Estimated by a model fitted to DFT

ML-predicted hybrid DFT (HSE06) gives the Oᵢ-O_{Al} complex in corundum (aluminum oxide) an Eb ((O_{Al}–Oᵢ)⁰ formed from O_{Al}⁰ + Oᵢ⁰, energy cost of separating the pair) of 2.26 eV.

ML-estimated hybrid DFT (HSE06) predicts that the Cuᵢ-B_{Hf} complex in m-hafnia has an Eb (Fermi energy at mid-gap, energy cost of separating the pair) of 1.7 eV.

estimated hybrid DFT (HSE06) predicts that the Niᵢ-Liᵢ complex in Si (silicon) has an Eb ((Liᵢ–Niᵢ)⁺ formed from Liᵢ⁺ + Niᵢ⁰, energy cost of separating the pair) of 0.08 eV.

ML-predicted hybrid DFT (HSE06) predicts that the Nᵢ-Co_{Si} complex in zincblende silicon carbide has an Eb ((Co_{Si}–Nᵢ)⁺ formed from Co_{Si}⁰ + Nᵢ⁺, energy cost of separating the pair) of 1.22 eV.